Sb4Te2N (R-3m), neutral N vacancy, N-rich | ML-r2SCAN | energy of formation: 0.4 eV
(011)-oriented Zn₂SiAsP₃ surface (I2₁2₁2₁) | ML-r2SCAN | E_surf: 0.8 J/m2
YAg(100) [Pm3̄m]/FeP₂(101) [Pnnm] | ML-r2SCAN+rVV10 with HSE06 band edges (remark: this method failed a lab check) | n-type barrier height: 0.8 eV
ZnCa₂P₂ (Ibam), at 300 K | ML-r2SCAN+rVV10 | lattice thermal conductivity κ_pure of isotopically pure material: 3 W/(m·K)
AuGa/c-BN(110) Schottky junction | ML-r2SCAN | areal energy density of the interface: 3.6 J/m2
Cu4VO4 (Cmcm) | ML-r2SCAN+U | static k value: 11
NiCu₃Mg₂ (P1̄) | ML-r2SCAN | resistivity ρ at 300 K: 6 μΩ-cm
Ti₂N/4H-SiC(0001̄) Schottky junction | ML-r2SCAN | areal energy density of the interface: 1.9 J/m2